1. CaMgIn6 (P4/mmm): ML-DFT-r2SCAN elastic constant C<sub>11</sub> 56 GPa
2. orthorhombic CaFe<sub>2</sub>Ru<sub>2</sub>Au<sub>2</sub> (No. 40): ML-DFT-r2SCAN elastic constant C<sub>11</sub> 193 GPa